ML-r2SCAN+U gives Ba6Y3In2Mo4O23 [#4] an electron effective mass m* of 3.3 mₑ.
ML-r2SCAN+rVV10 gives monolayer MoSSe (S side down) on Hf(10-10) an unrelaxed work of adhesion of 4.08 J/m^2.